Estimates, from a fitted model

# ML-estimated melting point [K]; ML-estimated room-temperature thermal conductivity [W m⁻¹ K⁻¹]; ML-estimated tensile modulus [GPa]; ML-estimated highest Raman-active frequency [cm⁻¹]; ML-estimated isotropic shear modulus [GPa]
CuH2WC2: 978 8.3 120 2300 47.4
Ni-Pt compound Ni7Pt: 1715 121 220 290 84
AsS3ClO7: 418 1.85 23 1100 9.1
sodium calcium oxide Na2Ca2O3: 1773 5.3 120 480 49.4
cobalt aluminum chloride CoAlCl4: 637 1.63 23 490 8.8
cesium samarium bromide Cs3SmBr6: 1054 0.479 16 170 6.0
SrPt3: 1951 27.8 160 190 60
sodium cerium oxide Na8CeO6: 1287 3.56 90 480 34.9